ML estimates for known or invented materials

Task: estimate the ML-r2SCAN with HSE06 band edges result for an iron substitutional on titanium in orthorhombic Ba3Ti2O7 (space group Fmm2, No. 42) (defect formation energy minimized over growth conditions) (remark: further charges may be stable).
Answer: defect formation energy E^f for a mid-gap Fermi level 0.17 eV

Task: estimate the ML-r2SCAN with HSE06 band edges result for an oxygen substitutional on selenium in rhombohedral Zn2SeS (space group R3m, No. 160) (defect formation energy minimized over growth conditions) (remark: further charges may be stable).
Answer: defect formation energy E^f for a mid-gap Fermi level 0.77 eV

Task: estimate the ML model of the study of a defect (r2SCAN, against HSE06's band edges) result for a hafnium substitutional on silicon in trigonal SiH11C10 (space group P-3, No. 147) (remark: further charges may be stable).
Answer: defect formation energy for a midgap Fermi level, minimized over the allowed atomic chemical potentials 1.86 eV

Task: estimate the ML model of the study of a defect (r2SCAN+rVV10, against HSE06's band edges) result for a scandium substitutional on silicon in monoclinic SiSeS (space group P21/c, No. 14) (remark: further charges may be stable).
Answer: defect formation energy for a midgap Fermi level, minimized over the allowed atomic chemical potentials 1.31 eV

Q: What does ML-r2SCAN with HSE06 band edges give for the strontium self-interstitial in monoclinic SrBiO2(NO3) (space group Cm, No. 8) (defect formation energy minimized over growth conditions) (remark: further charges may be stable)?
A: The defect formation energy E^f for a mid-gap Fermi level is 2.75 eV.

Q: What does an ML model of the study of a defect (r2SCAN+rVV10, against HSE06's band edges) give for a polonium substitutional on nitrogen in monoclinic HfZrN2IBr (space group P21/m, No. 11) (remark: further charges may be stable)?
A: The defect formation energy for a midgap Fermi level, minimized over the allowed atomic chemical potentials is 2.91 eV.

Q: What does ML-r2SCAN+rVV10 with HSE06 band edges give for Zn on Rb's site in Rb2Zn3S4 (space group C2/c) (in the growth that favours it most) (remark: further charges may be stable)?
A: The defect formation energy E^f for a mid-gap Fermi level is 1.58 eV.